Surrogate-model predictions for known or invented materials.

We ran ML-r2SCAN+rVV10 with HSE06 band edges on monolayer h-BN on NiAl(110) (remark: this method failed a lab check) and found that its barrier height ΦBn is 3.43 eV.

We ran ML-HSE06 + spin-orbit coupling on Si0.15625Ge0.84375/Ge on GaAs(001) (remark: this method failed a lab check) and found that its conduction band step from the first layer to the second layer is -0.02 eV.

When amorphous Si–Mg–O–N (32.9 at.% Si, 4.1 at.% Mg, 49.1 at.% O and 13.9 at.% N) is calculated with ML-DFT (r2SCAN) (remark: a learned potential made the glass), the energy of formation is -2.42 eV atom⁻¹.

We ran ML-DFT (r2SCAN) on SbPdAl [P-62m] and found that its Drude plasma energy ħΩ_p is 4.51 eV.

When BaPtP2 [C2/m] is calculated with ML-DFT (r2SCAN), the predicted energy band gap is 0.00 eV.

We ran ML-r2SCAN with HSE06 band edges on interstitial H (H(i)) in MgCd3O4 [P-43m] (remark: further charges may be stable) and found that its charge-state transition level (+1/0) referenced to the VBM is 1.81 eV.

We ran ML-DFT (r2SCAN) on a Pt3S8(02-21) slab [R-3] and found that its O adsorption energy (r2SCAN) is 1.04 eV.

When ScZrGa3 [Cmcm] is calculated with ML-DFT (r2SCAN), the incompressibility is 103 GPa.

We ran ML-HSE06 on a learned potential's paths on Ag vacancy migration in NaLu2AgO4 [Imm2] (ion charge: 1, path: the easiest) and found that its migration energy barrier is 0.65 eV.

When amorphous Pb–Ba–In–Al–O (26.4 at.% Pb, 9.4 at.% Ba, 6.6 at.% In, 4.7 at.% Al and 52.8 at.% O) is calculated with ML-r2SCAN with HSE06's shift (remark: a learned potential made the glass; this method failed a lab check), the predicted Tauc band gap is 2.58 eV.

We ran ML-HSE06 + spin-orbit coupling on the In0.25Ga0.75As/Al0.625Ga0.375As0.6875Sb0.3125 heterojunction, (001) orientation, at the in-plane lattice constant of In0.875Al0.125As (remark: this method failed a lab check) and found that its conduction band step from the first layer to the second layer is 0.85 eV.

We ran ML-DFT (r2SCAN) on a SrRu2(0001) slab [P6_3/mmc] and found that its electron work function is 2.08 eV.

We ran ML-r2SCAN+rVV10 with HSE06 band edges on Sb replacing Ge (SbGe) in germanium diselenide [P2_1/c] (at the allowed chemical potentials that minimize its formation energy) (remark: further charges may be stable) and found that its defect formation energy at mid-gap is 0.98 eV.

We ran ML-DFT (r2SCAN) on Pd2CuAs6 [Pca2_1] and found that its incompressibility is 109 GPa.

When ZnSe(001) contacted by Pt2Te3 is calculated with ML-DFT (r2SCAN), the interfacial energy γ is 0.79 J/m².

When Cd2AlY3Se8 [R-3m] is calculated with ML-DFT (r2SCAN) (remark: without LO-TO splitting), the highest optical phonon frequency at Γ is 271 1/cm.

We ran ML-DFT (r2SCAN) on crystalline AlIr on amorphous HfO2 with 4.5 O/nm² between them (remark: a learned potential made the glass; this method failed a lab check) and found that its Φm,eff is 4.48 eV.

When CsScTlCl6 [P312] is calculated with ML-r2SCAN+U+rVV10, the ΔHf is -1.91 eV atom⁻¹.

We ran ML-DFT (r2SCAN) on Cu3Ru8Ge5 [P4/mmm] and found that its incompressibility is 237 GPa.

When Hf6CN [P6322] is calculated with ML-PBEsol + spin-orbit coupling, the electrical resistivity at 300 K is 101 μΩ·cm.

When an AcPrO3(10-1) slab [P1] is calculated with ML-DFT (r2SCAN) (remark: 4f levels left out), the IP is 4.22 eV.

When P63/mmc Hf(0001) on Fm-3m CaO(100) is calculated with ML-r2SCAN+rVV10 (remark: this method failed a lab check), the work of separation per unit area is 1.20 J/m².

When cubic Pt(111)/cubic BeSe(111)A, fit 3 is calculated with ML-r2SCAN+rVV10 with HSE06 band edges (remark: this method failed a lab check), the barrier height ΦBn is 2.05 eV.

When ScHfN2 [P6_3/mmc] is calculated with ML-DFT (r2SCAN), the shear modulus μ is 165 GPa.